{"formula": "tetragonal BaCa₂P₄", "sg": "I4₁/a, tetragonal", "xc": "ML-r2SCAN", "bulk modulus B0 [GPa]": 49.4}
{"formula": "triclinic RbAlBr₆", "sg": "P1, triclinic", "xc": "ML-r2SCAN+rVV10", "bulk modulus B0 [GPa]": 9.6}